Output of a DFT surrogate for materials that may not exist:

Task: estimate the ML-r²SCAN+rVV10 result for Sn3PTe3 in I4132.
Answer: bulk modulus 36.6 GPa

Task: estimate the ML-DFT (r2SCAN) result for Cs and U on each other's sites in CsUO2(NO3)3 in R-3c (charge: 0).
Answer: energy to exchange two nearby atoms 7.11 eV

Q: What does ML-DFT (r2SCAN) give for non-crystalline (ZnO)0.679(La2O3)0.19(ZrO2)0.131 (remark: a learned potential made the glass)?
A: The static dielectric constant is 19.3.

Task: estimate the ML-DFT (r2SCAN) result for non-crystalline Sr0.5Si0.42Sc0.08O1.026N0.289 (remark: a learned potential made the glass).
Answer: formation energy -2.77 eV/atom

Q: What does ML-DFT (r2SCAN) give for tetragonal magnesium metaborate in I41/acd (remark: without LO-TO splitting)?
A: The top optical phonon is 1341 cm-1.

Task: estimate the ML-r²SCAN+rVV10 result for trigonal Y3BiSb2(01-13) surface in P-3m1.
Answer: work function 4.00 eV

Q: What does ML-rev-vdW-DF2 give for monoclinic LaAl4GaBi2S10 in Cm?
A: The energy of formation is -1.03 eV/atom.

Task: estimate the ML-r²SCAN and PBEsol+U result for monoclinic Sr6Zr3Mn3S10O5 in P21.
Answer: static permittivity 18.1